{"formula": "amorphous Co84B10Si6", "xc": "ML-r2SCAN", "remark": "a learned potential made the glass", "average bond distance [Å]": 2.451}
{"formula": "a-B₁₆Co₅₉N₂₅", "xc": "ML-r2SCAN", "remark": "a learned potential made the glass", "average bond distance [Å]": 2.286}
{"formula": "a-Si₀.₅₃B₀.₂₉Zr₀.₁₈O₁.₈₅₅", "xc": "ML-r²SCAN+rVV10", "remark": "a learned potential made the glass", "average bond distance [Å]": 1.670}
{"formula": "a-Nb₀.₄₄W₀.₄Al₀.₁₆O₂.₅₄", "xc": "ML-r²SCAN+rVV10", "remark": "a learned potential made the glass", "average bond distance [Å]": 1.879}
{"formula": "amorphous Y58Ta35Zr7 oxide", "xc": "ML-r²SCAN+rVV10", "remark": "a learned potential made the glass", "average bond distance [Å]": 2.196}
{"formula": "a-Mg₀.₅₈Ta₀.₄₂O₁.₆₃", "xc": "ML-r²SCAN+rVV10", "remark": "a learned potential made the glass", "average bond distance [Å]": 2.012}
{"formula": "amorphous Mg₇₈Ni₂₂ alloy", "xc": "ML-r2SCAN", "remark": "a learned potential made the glass", "average bond distance [Å]": 3.066}
{"formula": "a-Ti₀.₄Ge₀.₃₁Si₀.₂₉O₂", "xc": "ML-r²SCAN+rVV10", "remark": "a learned potential made the glass", "average bond distance [Å]": 1.765}
{"formula": "a-Al₀.₅₇Si₀.₂₆Hf₀.₁₇O₁.₇₁₅", "xc": "ML-r²SCAN+rVV10", "remark": "a learned potential made the glass", "average bond distance [Å]": 1.836}
{"formula": "amorphous Al63Ca17Zr12Si8 oxynitride with 26% N", "xc": "ML-r²SCAN+rVV10", "remark": "a learned potential made the glass", "average bond distance [Å]": 1.994}
{"formula": "amorphous Si69Na31 oxide", "xc": "ML-r²SCAN+rVV10", "remark": "a learned potential made the glass", "average bond distance [Å]": 1.908}
{"formula": "amorphous Ge30Te47S23", "xc": "ML-r²SCAN+rVV10", "remark": "a learned potential made the glass", "average bond distance [Å]": 2.518}